Estimated by a model fitted to DFT

crystal; method; W_sep [J m⁻²]
NiSb2(101)/RuB2(001) interface; ML-estimated r2SCAN+rVV10; 2.48